Surrogate-model predictions

| Compound | Space group | System | Theory | Result |
|---|---|---|---|---|
| α-Al2O3 | R-3c | Zn_Al-Co_i complex | surrogate HSE06 | binding energy at E_F = the conduction band's bottom 0.14 eV |
| CaF2 | Fm-3m | Na on Ca's site next to interstitial Cl | ML-estimated HSE06 | energy released by the reaction Na_Ca(-1) + Cl_i(0) → Na_Ca–Cl_i(-1) 0.41 eV |
| monoclinic HfO2 | - | interstitial N atom and an empty Hf lattice site side by side | ML-HSE06 | association energy for v_Hf(-2) + N_i(+1) → v_Hf–N_i(-1) 4.72 eV |
| hexagonal La2O3 | - | Li on La's site next to interstitial O | ML-HSE06 | binding energy (attraction positive) for Li_La(-2) + O_i(-2) → Li_La–O_i(-4) 0.01 eV |